The following values are all machine-learning estimates of the named functional's results, rather than calculations or measurements. Some random noise has been added.

For a pair of adjacent defects in θ-Al2O3 comprising the Re_Al substitutional defect and the Se-on-O substitution, the pair dissociation energy (energy needed to split the neutral pair into isolated neutral defects) at the ML-HSE06 level of theory is 1.44 eV.
Note that the ML-r2SCAN+rVV10 work of separation (relaxed, with the impurity staying on whichever surface gives the lower energy) for rutile-type RuO2(110) covered first with O at a coverage of 1/3 ML and then with Pt(111) (remark: this method has passed no lab check, and failed one on pairs that react) is 1.3 J/m2.
ML-HSE06 predicts the neutral complex binding energy for a single B atom replacing Si paired with one Sb atom in place of a host O atom at nearest-neighbour distance in α-quartz SiO2 to be about 3.40 eV.
[ML-r2SCAN] The interfacial work of separation (both surfaces relaxed, impurity retained by the one that binds it more strongly) for the TiAl(101)/Hf-ended orthorhombic perovskite-type SrHfO3(101) junction incorporating Zr at an areal density of 6.8 nm^-2 (remark: not checked against measurements) is about 1.6 J/m².
Method: ML-HSE06; property: binding energy (drop in energy from two distant neutral defects to one neutral pair); structure: the 1NN complex of a single Pd interstitial with C substituting for O in GeO2 (P3121); value: 4.4 eV.
For one C atom in an interstitial position at the interface of Zn on Si(111) (remark: an idealized interface), the best-site segregation energy at the ML-r2SCAN level of theory is -1.3 eV.
With ML-HSE06, the defect-pair binding energy (all species neutral, positive for attraction) for substitutional Sb on the Se site with Li on the Mo sublattice as its nearest neighbour in monolayer MoSe2 is about 0.82 eV.
For the Sn-on-Mg substitution and N at an interstitial site in adjacent positions in the MgO (Fm-3m) lattice (remark: all defects neutral), we find the ML-HSE06 defect-pair binding energy to be 4.6 eV.
ML-r2SCAN | a single Na interstitial located at the Si(111)/Al boundary (remark: an idealized interface) | interfacial segregation energy (energy at the preferred interface site, taking the semiconductor interior as zero) | -1.9 eV
The ML-r2SCAN functional places the segregation energy per dopant atom for the Nb interstitial at the boundary between SiGe(110) and a film of V5Si3 (remark: an idealized interface) at -2.9 eV.
Note on Pt3Sn(111) in contact with rutile-type MgF2(101) across an interface containing 7.9 atoms of S per square nanometre (remark: not checked against measurements): relaxed work of separation (cost per unit area of detaching the film, with the impurity on the more favourable face) with ML-r2SCAN is about 0.00 J/m2.
Result for the Si-on-O substitution adjacent to one F atom in an interstitial position in polar orthorhombic HfO2 (remark: all defects neutral), ML-HSE06 level, pair binding energy: 2.6 eV.
In the case of an interface between Pt2Si (ThH2 type) and SiGe(001) containing interstitial Nb (remark: an idealized interface), the segregation energy (dopant energy at the best interface site minus that inside the semiconductor) from ML-r2SCAN is -0.62 eV.
At the ML-r2SCAN level, the relaxed separation work (lower of the values for leaving the impurity on the film or on the substrate) for Pb(001) on MnP-type NiSi(111) with Ti at an areal density of 14.1 nm^-2 trapped beneath the film (remark: not checked against measurements) is about 2.35 J/m².
The ML-HSE06 result for the neutral complex binding energy of a complex of Ca substituting for Ga and the Ga monovacancy at nearest-neighbour separation in zinc-blende GaAs is 0.9 eV.
As for Na at a site normally held by Be in the first coordination shell of an interstitial Pd atom in BeO (remark: all defects neutral), the defect-defect binding energy with ML-HSE06 comes out at 7.2 eV.
Q: What is the ML-HSE06 defect-pair binding energy (all species neutral, positive for attraction) for Bi at a site normally held by O paired with a single P atom replacing Ce at nearest-neighbour distance in fluorite CeO2? A: 6.4 eV.
If ML-r2SCAN is used for P on the Ge sublattice located at the Ge(111)/In boundary (remark: an idealized interface), the resulting minimum segregation energy (interface minus semiconductor interior, at the most favourable site) is -1.0 eV.
